Rough figures, taken from calculations and perturbed at random

Crystal, Symmetry, Case, Method, Remark, Result
tungstenite (WS₂), "P6₃/mmc, No. 194", (Nb_W + N_S) complex, approximate HSE06, -, "association energy (N_S′ + Nb_W′ → (N_S–Nb_W)′′, energy released on pairing) -0.74 eV"
AlN, -, (V_Al + Hf_Al) complex, approximate HSE06, v_Al can rearrange into a lower defect, "association energy (Hf_Al• + V_Al× → (Hf_Al–V_Al)•, energy released on pairing) 0.38 eV"
theta-Al₂O₃, "C2/m, No. 12", (Hᵢ + N_O) complex, approximate HSE06, -, "association energy (N_O′ + Hᵢ′ → (N_O–Hᵢ)′′, energy released on pairing) -0.82 eV"
Si, -, (Feᵢ + In_Si) complex, approximate HSE06, -, "association energy (Fermi energy at the conduction band edge, energy released on pairing) 0.44 eV"
quartz (SiO₂), "P3₂21, No. 154", (N_O + Ga_Si) complex, approximate HSE06, -, "association energy (Ga_Si′ + N_O× → (Ga_Si–N_O)′, energy released on pairing) 0.52 eV"
baddeleyite-type HfO₂, -, (Nᵢ + F_O) complex, approximate HSE06, F_O–N_i(-2) can rearrange into a lower defect; F_O–N_i can rearrange into a lower defect; N_i(-3) can rearrange into a lower defect; the host may rearrange around N_i(-3); N_i can rearrange into a lower defect, "association energy (F_O• + Nᵢ′′′ → (F_O–Nᵢ)′′, energy released on pairing) 1.85 eV"
hexagonal La₂O₃, -, (Zr_La + N_O) complex, approximate HSE06, a level of Zr_La(0) may be missing, "association energy (neutral defects, energy released on pairing) 2.88 eV"
cubic Y₂O₃, "Ia3̄, No. 206", (N_O + F_O) complex, approximate HSE06, -, "association energy (F_O• + N_O′ → (F_O–N_O)×, energy released on pairing) 0.28 eV"
rhombohedral perovskite LaAlO₃, -, (Hᵢ + V_O) complex, approximate HSE06, the atom fills the vacancy, "association energy (V_O× + Hᵢ• → (V_O–Hᵢ)•, energy released on pairing) 3.74 eV"
ZnO, -, (N_O + Al_Zn) complex, approximate HSE06, -, "association energy (neutral defects, energy released on pairing) 2.12 eV"
ordered Hf₀.₅Zr₀.₅O₂, "Pc, No. 7", "(Sr_Hf + Al_Zr) complex, chemically ordered alloy", approximate HSE06, the host may rearrange around Al_Zr–Sr_Hf(0); the host may rearrange around Al_Zr(+1); the host may rearrange around Sr_Hf(+2), "association energy (Fermi level at the host's own trapped hole's level, energy released on pairing) 0.58 eV"
cubic Sc2O3, Ia-3, F on O's site next to Mg on Sc's site, approximate HSE06, a level of F_O–Mg_Sc(-2) may be missing, "association energy (F_O′ + Mg_Sc′ → (F_O–Mg_Sc)′′, energy released on pairing) -0.38 eV"
monoclinic ZrO₂, "P2₁/c, No. 14", (La_Zr + Ca_Zr) complex, approximate HSE06, the host may rearrange around Ca_Zr–La_Zr(0); the host may rearrange around Ca_Zr(0), "association energy (Ca_Zr× + La_Zr× → (Ca_Zr–La_Zr)×, energy released on pairing) 0.65 eV"
alpha-quartz GeO2, P3121, Si on Ge's site next to Y on Ge's site, approximate HSE06, Si_Ge–Y_Ge can rearrange into a lower defect; Y_Ge can rearrange into a lower defect, "association energy (Si_Ge× + Y_Ge× → (Si_Ge–Y_Ge)×, energy released on pairing) 0.17 eV"
anatase TiO₂, -, (Mg_Ti + Mg_Ti) complex, approximate HSE06, the host may rearrange around Mg_Ti–Mg_Ti(0), "association energy (Mg_Ti× + Mg_Ti× → (Mg_Ti–Mg_Ti)×, energy released on pairing) 0.98 eV"
GaN, -, (Hᵢ + As_N) complex, approximate HSE06, -, "association energy (neutral defects, energy released on pairing) -0.03 eV"
4H-SiC, -, (Fᵢ + Si_C) complex, approximate HSE06, -, "association energy (neutral defects, energy released on pairing) 1.55 eV"
beta-Si3N4, P63/m, C on N's site next to Si on N's site, approximate HSE06, the host may rearrange around C_N–Si_N(+4); C_N–Si_N(+4) may not be converged, "association energy (C_N• + Si_N•• + h⁺ → (C_N–Si_N)••••, energy released on pairing) 0.49 eV"
ZnSe, -, (Hᵢ + In_Zn) complex, approximate HSE06, -, "association energy (In_Zn• + Hᵢ′ → (In_Zn–Hᵢ)×, energy released on pairing) 0.92 eV"
bixbyite In₂O₃, -, (Ti_In + Sn_In) complex, approximate HSE06, -, "association energy (neutral defects, energy released on pairing) -0.43 eV"
β-Ga₂O₃, "C2/m, No. 12", (Zn_Ga + N_O) complex, approximate HSE06, the host may rearrange around N_O–Zn_Ga(+4), "association energy (N_O•••• + Zn_Ga× → (N_O–Zn_Ga)••••, energy released on pairing) 1.59 eV"
zinc-blende Si₀.₅Ge₀.₅, -, "(V_Ge + Sb_Si) complex, chemically ordered alloy", approximate HSE06, Sb_Si–v_Ge(-1) can rearrange into a lower defect; Sb_Si–v_Ge can rearrange into a lower defect; v_Ge(-2) can rearrange into a lower defect, "association energy (Sb_Si• + V_Ge′′ → (Sb_Si–V_Ge)′, energy released on pairing) 2.15 eV"
Ge, -, (Si_Ge + B_Ge) complex, approximate HSE06, -, "association energy (B_Ge′ + Si_Ge× → (B_Ge–Si_Ge)′, energy released on pairing) 0.31 eV"